Crystal & Space group & Theory & Result \\
\hline
Na$_2$LiUSe$_4$ & #1 & ML-HSE06 & predicted energy band gap 1.8 eV \\
ZrAl15FeCo19 & R-3m & ML-r2SCAN & E$_{form}$ -0.5 eV atom⁻¹ \\